Properties predicted by machine learning (not calculations):

| formula | functional | remark | electron injection barrier [eV] |
|---|---|---|---|
| P6/mmm YGa2(10-11) contact on R-3m NaRhO2(10-14) | ML-r2SCAN+rVV10 with HSE06 band edges | this method failed a lab check | 1.73 |
| I41md NbAs(101) contact on Fm-3m SrS(100) | ML-r2SCAN+rVV10 with HSE06 band edges | this method failed a lab check | 0.88 |
| Pnma NiSi(011) contact on Cmcm InPO4(001) | ML-r2SCAN+rVV10 with HSE06 band edges | this method failed a lab check | 1.67 |
| Im-3m Nb(110) contact on Fm-3m GeTe(100) | ML-r2SCAN+rVV10 with HSE06 band edges | this method failed a lab check | 0.33 |
| P63/mmc Ru2B3(10-12) contact on Fm-3m CaS(100) | ML-r2SCAN+rVV10 with HSE06 band edges | this method failed a lab check | 1.15 |
| Pm-3m HoTl(110) contact on P-3m1 SnS2(0001) | ML-r2SCAN+rVV10 with HSE06 band edges | this method failed a lab check; 4f levels left out | 0.49 |
| Cmcm LaRh(010) contact on I41/amd TiO2(101) | ML-r2SCAN+rVV10 with HSE06 band edges | this method failed a lab check | 0.11 |
| P21/m MoTe2(001) contact on R-3 ZnTiO3(0001) | ML-r2SCAN+rVV10 with HSE06 band edges | this method failed a lab check | 2.81 |
| P63/m Nb3Te4(11-20) on Fd-3m C(111), fit 4 | ML-r2SCAN+rVV10 with HSE06 band edges | this method failed a lab check | 3.86 |
| Fm-3m TaC(100) on Pm-3m Ca3BiN(110) | ML-r2SCAN+rVV10 with HSE06 band edges | this method failed a lab check | 1.02 |
| Cmcm Pd3Te2(010) contact on Fm-3m PbS(100) | ML-r2SCAN+rVV10 with HSE06 band edges | this method failed a lab check | 0.11 |
| P4/mmm TiAl(001) contact on R-3m RbPrSe2(0001) | ML-r2SCAN+rVV10 with HSE06 band edges | this method failed a lab check; 4f levels left out | 2.49 |
| Fm-3m YP(100) contact on C2/c Y2GeO5(10-1) | ML-r2SCAN+rVV10 with HSE06 band edges | this method failed a lab check | 1.75 |
| Pmmn Cu3Al(021) on I4/mmm Ca4Sb2O(001) | ML-r2SCAN+rVV10 with HSE06 band edges | this method failed a lab check | 0.55 |
| Fm-3m Au(100) contact on P3121 GeO2(10-11) | ML-r2SCAN+rVV10 with HSE06 band edges | this method failed a lab check | 2.05 |
| Fm-3m Co2FeAl(111) contact on Fd-3m Ca2Ta2O7(110) | ML-r2SCAN+rVV10 with HSE06 band edges | this method failed a lab check | 1.28 |
| Fm-3m Al(100) contact on P-4m2 InGaP2(100) [zincblende (110)] | ML-r2SCAN+rVV10 with HSE06 band edges | this method failed a lab check | 0.77 |
| I4/mmm In(001) contact on F-43m GaAs(100) | ML-r2SCAN+rVV10 with HSE06 band edges | this method failed a lab check | 0.85 |
| Fm-3m TiN(100) contact on I4/mmm SnF4(001) | ML-r2SCAN+rVV10 with HSE06 band edges | this method failed a lab check | 0.04 |
| Fm-3m Al(100) contact on R3m RbIO3(11-20) | ML-r2SCAN+rVV10 with HSE06 band edges | this method failed a lab check | 1.05 |
| I41md NbP(001) on P42/mbc PdSe(100) | ML-r2SCAN+rVV10 with HSE06 band edges | this method failed a lab check | 0.18 |
| I4/mmm TiAl3(001) contact on C2/c GdNbO4(010) | ML-r2SCAN+rVV10 with HSE06 band edges | this method failed a lab check; 4f levels left out | 0.73 |
| P213 CoSi(110) contact on Pna21 ZnCl2(010) | ML-r2SCAN+rVV10 with HSE06 band edges | this method failed a lab check | 2.16 |
| Pm-3m HoRh(100) contact on P63/mmc WS2(0001) | ML-r2SCAN+rVV10 with HSE06 band edges | this method failed a lab check; 4f levels left out | 0.62 |